Task: estimate the ML-r2SCAN result for PbSnNb2O7 [I-4m2].
Answer: r2SCAN-calculated gap in the absence of spin-orbit effects 0.87 eV

Task: estimate the ML-HSE06 result for ordered Rb1.5K0.5Po [P-4m2].
Answer: predicted minimum direct band gap with spin-orbit coupling 1.55 eV

Q: What does ML-r²SCAN+U give for the lanthanum tungsten manganese oxide La2WMnO6 [P21/c]?
A: The magnetic energy difference ΔE = E_other − EFM (lowest-energy other order) is -18 meV per magnetic atom.

Q: What does ML-r2SCAN give for HoZrAl4 intermetallic [F-43m]?
A: The ρ is 5.42 g/cm3.

Task: estimate the ML-r2SCAN result for CsK3Li12O16Si4 [I4/m].
Answer: c-axis hole effective mass 3.6 m_0

Q: What does ML-r2SCAN give for C6H16N2O7P2Zn [P-1]?
A: The elastic anisotropy (universal index) is 1.52.

Task: estimate the ML-r2SCAN result for a (100)-oriented surface of La2Ga intermetallic [Pnma].
Answer: azimuthally averaged tensile surface stress 1.17 N/m

Task: estimate the ML-r²SCAN + SOC result for In3MgSe22Sr3Tb9 [C2/m] (remark: 4f levels left out).
Answer: SOC-corrected r2SCAN band gap 1.65 eV

Q: What does ML-HSE06 give for a cadmium-on-tellurium antisite in ordered Mg0.25Cd0.75Te [P-43m] (remark: further charges may be stable)?
A: The charge-state transition level (0/+1) under the CBM is 0.83 eV.

Q: What does ML-r²SCAN+U give for the chromium zirconium oxide CrZrO4 [P-42m]?
A: The elastic modulus (E) is 244 GPa.

Task: estimate the ML-r2SCAN result for Ho5Pt4 [Pnma].
Answer: DOS at EF 0.65 per eV per atom

Q: What does ML-r²SCAN+rVV10 give for LaGeGa [I41md]?
A: The 550 nm reflectance is 45.6 %.